Surrogate-model predictions

Formula, Theory, Remark, Ideal work of separation [J/m²]
NiAl(110)–Ti-terminated Ti₃SiC₂(0001) interface, ML-predicted r2SCAN+rVV10, "this method has passed no lab check, and failed one on pairs that react", 4.1